Estimates from a network trained on simulations for real and hypothetical materials (not first-principles results)

Pt3O8 (Cmmm, no. 65) by ML-r²SCAN+U -> incompressibility 198 GPa
Ca4CoGe (Cmme, no. 67) by ML-r²SCAN -> incompressibility 30.3 GPa
RhSeCu2AgAl3 (R3m) by ML-r²SCAN -> incompressibility 102 GPa
Mg2Pd2Pt (P4/mbm, no. 127) by ML-r²SCAN -> incompressibility 125 GPa
SrIr2Ge2 (I4/mmm, no. 139) by ML-r²SCAN -> incompressibility 107 GPa
BaRu2Ga2 (I4/mmm, no. 139) by ML-r²SCAN -> incompressibility 63 GPa
SrMnSbO6 (P-31c, no. 163) by ML-r²SCAN+U -> incompressibility 100 GPa
Rb5CoSe4 (Cmc21, no. 36) by ML-r²SCAN+rVV10 -> incompressibility 17.6 GPa